## Tl3CuBr6 (thallium copper bromide) in P2_1/c
ML-r2SCAN+rVV10 results
conduction-band effective mass: 1.58 m_e

## RbZn2(BO3)Cl2 in R32, beryllium at the boron position
ML-HSE06 hybrid DFT results
remark: further charges may be stable
ε(0/-) − Ev: 1.24 eV

## Cu2Ag2Se3 (copper silver selenide) in P4
ML-r2SCAN meta-GGA results
formation energy: -0.12 eV per atom

## NaY14As3S12 in I4/mmm
ML-r2SCAN meta-GGA results
estimated band gap Eg: 0.00 eV